Crystal & Functional & Remark & Energy of formation [eV atom⁻¹] \\
\hline
a-As6Ge43Te51 & ML-r2SCAN+D3 & a learned potential made the glass & 0.1 \\
a-Ga3Sb7Se82Te8 & ML-r2SCAN+D3 & a learned potential made the glass & 0.0 \\
a-As22Ge12S44Si22 & ML-r2SCAN+D3 & a learned potential made the glass & -0.3 \\
amorphous Al2O3-doped MgO (19 mol% Al2O3) & ML-r2SCAN & a learned potential made the glass & -2.9 \\
amorphous S86Ti14 oxide & ML-r2SCAN & a learned potential made the glass & -2.0 \\
a-SiO2-Y2O3-MgO (38.3 mol% MgO and 19.8 mol% Y2O3, balance SiO2) & ML-r2SCAN & a learned potential made the glass & -3.2 \\
a-Sr0.57Ga0.43OxNy (N/(N+O) = 0.4) & ML-r2SCAN & a learned potential made the glass & -1.9 \\
amorphous Ge32As12Sb9Se47 & ML-r2SCAN+D3 & a learned potential made the glass & -0.1 \\